# Predictions of a model fitted to DFT for materials that may not exist (not first-principles results)

amorphous 75.7CaO–16.2HfO2–8.1Nb2O5 (mol%) by ML-r2SCAN with HSE06's shift (remark: a learned potential made the glass; this method failed a lab check) -> estimated Tauc gap 4.69 eV
Ca4RhH12 in Im-3m by ML-r2SCAN -> estimated band gap 0.00 eV
cadmium palladium vanadium oxide Cd5PdV12O36 in P-1 by ML-r2SCAN -> static εr 14.4
bismuth selenide Bi17Se4 in R-3m by ML-r2SCAN+D4 -> enthalpy of formation -0.11 eV atom⁻¹
KCa2AlO4 in R-3m by ML-HSE06 -> estimated band gap 5.45 eV
calcium scandium oxide CaSc2O4 in Fd-3m, at 300 K by ML-r2SCAN -> isotopically pure lattice thermal conductivity 13.4 W m-1 K-1
Al2O3/largely disordered Au3Lu interface by ML-r2SCAN (remark: a learned potential made the glass; this method failed a lab check) -> eWF 4.15 eV
francium cesium rubidium arsenide FrCsRbAs in Pm-3m, (3 1 0) surface by ML-r2SCAN -> ionization potential (IP) 1.52 eV
CuPd(110) bonded to Y-terminated YB2(0001) (aluminium diboride type) by ML-r2SCAN+rVV10 (remark: this method failed a lab check) -> work of separation (WoS) 3.80 J/m^2
Sr3CaSi2O8 in C2/c by ML-r2SCAN -> B0 95 GPa
Mg2Ge3O8 in C2/m, substitutional Ni on the Ge site (NiGe), in the growth that favours it most by ML-r2SCAN with HSE06 band edges (remark: further charges may be stable) -> formation energy for EF in the middle of the band gap 1.17 eV
TlHgPS4 in P21/m by ML-HSE06 -> estimated band gap 2.53 eV